Estimated by a model fitted to DFT

Pm3̄m trinickel silicide (111)/P6/mmm YGa₂ (0001) interface / surrogate r2SCAN+rVV10 / work of interfacial separation: 3.31 J/m^2
Fm3̄m platinum (111)/P3̄m1 Li₂CeP₂ (0001) interface / surrogate r2SCAN+rVV10 (remark: this method failed a lab check: work of separation) / work of interfacial separation: 1.98 J/m^2
Pm3̄m TbHg (110)/Fm3̄m palladium (111) interface / surrogate r2SCAN+rVV10 / work of interfacial separation: 3.76 J/m^2
Cmcm TaB(010) on R-3m Ba3Nb2O8(01-12) / surrogate r2SCAN+rVV10 (remark: this method failed a lab check: work of separation) / work of interfacial separation: 1.78 J/m^2
R-3m B6O(10-11) on C2/c ZnSiO3(100) / surrogate r2SCAN+rVV10 / work of interfacial separation: 2.56 J/m^2
Pm3̄m barium stannate (100)/Pbca palladium diselenide (001) interface / surrogate r2SCAN+rVV10 / work of interfacial separation: 0.68 J/m^2
Sc-ended aluminium diboride-structured scandium diboride (0001) with a ruthenium (0001) overlayer / surrogate r2SCAN+rVV10 (remark: this method has passed no lab check, and failed one on pairs that react) / work of separation (WoS): 4.57 J/m^2
Fd3̄m LiGa (110)/Pa3̄ palladium diarsenide (110) interface / surrogate r2SCAN+rVV10 / work of interfacial separation: 1.65 J/m^2
I4₁/a barium molybdate (101)/P3̄m1 SrZn₂As₂ (0001) interface / surrogate r2SCAN+rVV10 / work of interfacial separation: 0.58 J/m^2
Pm3̄m trinickel silicide (110)/Pm3̄m PrHg (100) interface / surrogate r2SCAN+rVV10 / work of interfacial separation: 3.75 J/m^2
Fm3̄m Co₂MnSi (111)/P6₃/mmc copper(II) sulfide (0001) interface / surrogate r2SCAN+rVV10 / work of interfacial separation: 3.58 J/m^2
P6/mmm iron monostannide (101̄0)/Pmmn Ag₃Sn (100) interface / surrogate r2SCAN+rVV10 / work of interfacial separation: 1.72 J/m^2
Pbcn dimolybdenum carbide (010)/Fm3̄m palladium (100) interface / surrogate r2SCAN+rVV10 / work of interfacial separation: 4.4 J/m^2
R3̄m Ti₈C₅ (011̄5)/Pm3̄m HoRh (100) interface / surrogate r2SCAN+rVV10 / work of interfacial separation: 3.96 J/m^2
Pm3̄m lanthanum tristannide (111)/P6₃mc lead iodide (0001) interface / surrogate r2SCAN+rVV10 (remark: this method failed a lab check: work of separation) / work of interfacial separation: 0.3 J/m^2
I4₁md niobium phosphide (103)/Pnma platinum silicide (101) interface / surrogate r2SCAN+rVV10 / work of interfacial separation: 2.18 J/m^2